These calculated values have been blurred a little, so none is exact

{"compound": "zircon-type hafnium silicate", "system": "complex of boron at the silicon position and phosphorus at the silicon position", "method": "approximate HSE06 hybrid DFT", "binding energy (> 0 is attractive) for neutral pair from neutral constituents [eV]": 5.56}
{"compound": "ruthenium", "system": "boron interstitial migration", "method": "approximate r2SCAN meta-GGA", "E_m along [0 0 1] [eV]": 1.53}
{"compound": "low quartz (silica)", "system": "complex of carbon at the oxygen position and hafnium at the silicon position", "method": "approximate HSE06 hybrid DFT", "remark": "C_O–Hf_Si(+1) may not be converged; the host may rearrange around C_O–Hf_Si(+1)", "ε(+/0) − E_v [eV]": 2.7}
{"compound": "HZO", "space_group": "Pc", "system": "complex of tungsten at the hafnium position and yttrium at the zirconium position, modeled as an ordered alloy", "method": "approximate HSE06 hybrid DFT", "remark": "the host may rearrange around Y_Zr(+1)", "binding energy (> 0 is attractive) for Fermi level at the host's own trapped hole's level [eV]": 0.08}
{"compound": "zinc-blende GaAs", "space_group": "F-43m", "system": "N on As's site next to Sn on Ga's site", "method": "approximate HSE06 hybrid DFT", "binding energy (> 0 is attractive) for N_As× + Sn_Ga• → (N_As–Sn_Ga)• [eV]": 0.38}
{"compound": "h-boron nitride", "space_group": "P63/mmc", "system": "complex of aluminum at the boron position and silicon at the boron position", "method": "approximate HSE06 hybrid DFT", "binding energy (> 0 is attractive) for p-type limit, E_F = E_v [eV]": 0.2}
{"compound": "anatase titanium dioxide", "space_group": "I41/amd", "system": "complex of magnesium at the titanium position and yttrium at the titanium position", "method": "approximate HSE06 hybrid DFT", "remark": "the host may rearrange around Mg_Ti–Y_Ti(0)", "binding energy (> 0 is attractive) for Mg_Ti× + Y_Ti× → (Mg_Ti–Y_Ti)× [eV]": 0.87}
{"compound": "aluminum nitride", "system": "complex of silicon at the aluminum position and a nitrogen monovacancy", "method": "approximate HSE06 hybrid DFT", "remark": "Si_Al–v_N(+4) may not be converged", "ε(4+/2+) − E_v [eV]": 0.34}
{"compound": "HfO2", "space_group": "Pca21", "system": "La on Hf's site next to Si on Hf's site", "method": "approximate HSE06 hybrid DFT", "remark": "the host may rearrange around La_Hf–Si_Hf(+1); the host may rearrange around La_Hf–Si_Hf(+2)", "ε(2+/+) − E_v [eV]": 0.23}
{"compound": "germanium", "system": "complex of a substitutional gallium dopant and a substitutional sulfur dopant", "method": "approximate HSE06 hybrid DFT", "binding energy (> 0 is attractive) for neutral pair from neutral constituents [eV]": 1.11}
{"compound": "gallium nitride", "system": "palladium interstitial migration, net charge 0", "method": "approximate r2SCAN meta-GGA", "(0 0 1) in-plane migration barrier [eV]": 1}
{"compound": "gallium phosphide", "system": "sodium interstitial migration, singly positive", "method": "approximate HSE06 hybrid DFT", "migration barrier in all three dimensions [eV]": 1.43}
{"compound": "bulk 2H-molybdenum disulfide", "space_group": "P63/mmc", "system": "silicon interstitial migration, net charge 0", "method": "approximate r2SCAN meta-GGA", "(0 0 1) in-plane migration barrier [eV]": 1.25}
{"compound": "magnesium oxide", "system": "complex of lithium at the magnesium position and titanium at the magnesium position", "method": "approximate HSE06 hybrid DFT", "binding energy (> 0 is attractive) for Li_Mg′ + Ti_Mg• → (Li_Mg–Ti_Mg)× [eV]": 0.24}
{"compound": "β-gallium oxide", "space_group": "C2/m", "system": "iron interstitial migration, triply positive, unpaired electrons: 5", "method": "approximate r2SCAN meta-GGA", "E_m along [0 1 0] [eV]": 0.33}
{"compound": "beta-silicon nitride", "space_group": "P63/m", "system": "complex of a silicon-on-nitrogen antisite defect and a silicon-on-nitrogen antisite defect", "method": "approximate HSE06 hybrid DFT", "ε(0/2-) − E_v [eV]": 5.04}
{"compound": "aluminum", "system": "V_Al-mediated Au_Al diffusion", "method": "approximate r2SCAN meta-GGA", "migration barrier in all three dimensions [eV]": 1.02}
{"compound": "copper", "system": "V_Cu-mediated Mn_Cu diffusion", "method": "approximate r2SCAN meta-GGA", "migration barrier in all three dimensions [eV]": 0.86}
{"compound": "zinc-blende SiGe", "system": "complex of arsenic at the silicon position and a silicon monovacancy, modeled as an ordered alloy", "method": "approximate HSE06 hybrid DFT", "remark": "As_Si–v_Si(0) can rearrange into a lower defect; As_Si–v_Si(-1) can rearrange into a lower defect", "ε(0/-) − E_v [eV]": 0.38}
{"compound": "diamond cubic Si", "space_group": "Fd-3m", "system": "B on Si's site next to Sn on Si's site", "method": "approximate HSE06 hybrid DFT", "binding energy (> 0 is attractive) for p-type limit, E_F = E_v [eV]": 0.05}
{"compound": "β-silicon carbide", "system": "complex of nitrogen at the carbon position and a carbon monovacancy", "method": "approximate HSE06 hybrid DFT", "ε(+/0) − E_v [eV]": 2.17}
{"compound": "antiferrodistortive strontium titanate", "system": "complex of magnesium at the titanium position and magnesium at the titanium position", "method": "approximate HSE06 hybrid DFT", "remark": "sensitive to the host's soft mode; the perfect host can distort, which the reference lacks; the host may rearrange around Mg_Ti–Mg_Ti(0); the host may rearrange around Mg_Ti–Mg_Ti(-2)", "ε(0/2-) − E_v [eV]": 0.94}
{"compound": "Al2O3", "space_group": "R-3c", "system": "Sn migration by the interstitial mechanism, corundum, charge +4", "method": "approximate r2SCAN meta-GGA", "remark": "1 of the search's elastic bands or relaxations gave no result, which could hide a lower path; In r2SCAN a form with the displaced host atom further from the guest, or the host further rearranged, lies up to 0.4 eV below the lowest compact form", "migration barrier in all three dimensions [eV]": 4.51}
{"compound": "GeO2", "space_group": "P42/mnm", "system": "Au migration by the interstitial mechanism, rutile, charge +1", "method": "approximate r2SCAN meta-GGA", "E_m along [0 0 1] [eV]": 0.76}